Estimates, from a fitted model

For each compound: ML-estimated band gap energy [electron volts]; ML-estimated thermal conductivity [W/(m K)]; ML-estimated formation enthalpy [eV atom⁻¹]; ML-estimated Debye temperature [K]; ML-estimated bulk modulus [GPa]
Si0.08Ti0.92O2 is 3.30, 4.35, -3.3, 660, 190
Sr1.9Ba0.1BiTaO6 is 3.06, 1.26, -2.8, 333, 120
TlPMgSe4 is 2.07, 0.77, -0.62, 169, 23
In2Hg0.2Zn0.8Se4 is 1.67, 1.87, -0.67, 201, 37
Ba2Al2Te5 is 2.09, 0.68, -1.3, 166, 28
Tl3Ga3Ge7S20 is 2.73, 0.97, -0.58, 225, 27
R-3m CsFeSe2 is 0.97, 1.87, -0.9, 158, 20
Tl2In2SiS6 is 2.59, 0.61, -0.70, 180, 25
AgScTiO4 is 2.96, 1.83, -2.8, 407, 140
Cs0.5K0.5DyZnS3 is 3.16, 1.25, -1.8, 233, 34
Hf0.45Ti0.55Se2 is 0.27, 2.77, -1.3, 211, 39
Cs0.09Rb0.91InSe2 is 2.58, 0.93, -1.1, 157, 20
Ba0.8Sr0.2YAgSe3 is 2.15, 0.96, -1.7, 222, 49
Cr1.1Rh0.9O3 is 1.90, 9.9, -1.7, 562, 230
P-3 Rb0.75Tl1.25SnAs2S6 is 1.82, 0.68, -0.47, 186, 23
Mg0.2Cd0.8F2 is 7.00, 2.33, -2.7, 339, 100
Nd2S5SrZn is 2.51, 1.08, -2.1, 291, 67
AsLaOSe2 is 1.31, 1.45, -1.7, 219, 51
TmCoRuO5 is 0.76, 3.49, -2.1, 413, 150
BaV0.05Ir0.95O3 is 0.29, 1.94, -1.9, 299, 130
GaAg(WO4)2 is 3.13, 1.85, -1.9, 331, 130
Na0.5La0.5TiSe3 is 0.51, 0.64, -1.5, 221, 45
Sr0.2Ba1.8In2O5 is 3.07, 2.26, -2.4, 309, 100
Cs3AgAs3.92P0.08Se8 is 1.61, 0.413, -0.58, 138, 16